## MgSe2S [#63]
ML-r²SCAN+rVV10 results
wavelength of the reflectance dip: 437 nm

## Zr2CN [#166]
ML-DFT-r2SCAN results
wavelength of the reflectance dip: 533 nm

## TiMnO2Pt2Be2 [#115]
ML-DFT-r2SCAN results
wavelength of the reflectance dip: 523 nm

## Ba2Au3Al4Sb [#115]
ML-DFT-r2SCAN results
wavelength of the reflectance dip: 529 nm

## NiRu3Y2 [#65]
ML-DFT-r2SCAN results
wavelength of the reflectance dip: 439 nm

## Ac3Rh2 [#123]
ML-DFT-r2SCAN results
wavelength of the reflectance dip: 551 nm

## La2Zn3GaNiRu [P4/mmm]
ML-DFT-r2SCAN results
wavelength of the reflectance dip: 539 nm

## HfPt4Sr2Sn [#65]
ML-DFT-r2SCAN results
wavelength of the reflectance dip: 470 nm

## Sr8Pt2Au3 [#65]
ML-DFT-r2SCAN results
wavelength of the reflectance dip: 415 nm

## AuAsO [#2]
ML-r²SCAN+rVV10 results
wavelength of the reflectance dip: 519 nm

## Sc3Ru2Si3 [#63]
ML-DFT-r2SCAN results
wavelength of the reflectance dip: 554 nm

## MnCuBi2 [#129]
ML-DFT-r2SCAN results
wavelength of the reflectance dip: 519 nm